Estimated by a model fitted to DFT

A complex of Ge replacing Si and Ga replacing O (Ge_Si–Ga_O) in quartz (SiO2) (P3221) was studied in surrogate HSE06 (remark: shallow levels aren't counted), where its Ec − ε(0/+) equals 4.12 eV.
La on Ga's site next to P on N's site in wurtzite GaN (P63mc) was studied in ML-estimated HSE06 (remark: shallow levels aren't counted), where its Ec − ε(0/+) equals 2.55 eV.
A complex of Ti replacing Hf and Mn replacing Hf (Ti_Hf–Mn_Hf) in ferroelectric orthorhombic HfO2 was studied in ML-estimated HSE06 (remark: shallow levels aren't counted), where its Ec − ε(+/2+) equals 5.4 eV.
Within estimated HSE06, a complex of a vacancy on the Zn sublattice and Y replacing Zn (V_Zn–Y_Zn) in ZnO (zinc oxide) (remark: shallow levels aren't counted) is found to have an Ec − ε(−/0) of 1.79 eV.
Na on Ga's site next to Y on Ga's site in zinc-blende GaP (F-43m) was studied in ML-predicted HSE06 (remark: shallow levels aren't counted), where its Ec − ε(2−/−) equals 1.63 eV.
Within ML-estimated HSE06, a complex of Sc replacing Si and Cl replacing O (Sc_Si–Cl_O) in ZrSiO4 (I41/amd) (remark: shallow levels aren't counted) is found to have an Ec − ε(+/3+) of 6.1 eV.
Within ML-predicted HSE06, Be on Ga's site next to La on Ga's site in β-Ga2O3 (C2/m) (remark: shallow levels aren't counted) is found to have an Ec − ε(0/+) of 3.17 eV.
Within surrogate HSE06, a complex of Cr replacing C and Ag replacing Si (Cr_C–Ag_Si) in 3C-SiC (F-43m) (remark: shallow levels aren't counted) is found to have an Ec − ε(0/+) of 1.63 eV.
Within ML-estimated HSE06, a complex of a Fe interstitial defect and C replacing Sc (Fe_i–C_Sc) in cubic Sc2O3 (remark: shallow levels aren't counted) is found to have an Ec − ε(4−/3−) of 0.23 eV.
A complex of Sb replacing Si and C replacing Si (Sb_Si–C_Si) in β-Si3N4 was studied in ML-estimated HSE06 (remark: shallow levels aren't counted), where its Ec − ε(−/+) equals 2.57 eV.
Ga on Al's site next to P on N's site in wurtzite AlN (P63mc) was studied in surrogate HSE06 (remark: shallow levels aren't counted), where its Ec − ε(0/+) equals 4.68 eV.
Within ML-predicted HSE06, a complex of W replacing Ti and F replacing O (W_Ti–F_O) in rutile (TiO2) (remark: shallow levels aren't counted) is found to have an Ec − ε(0/+) of 0.26 eV.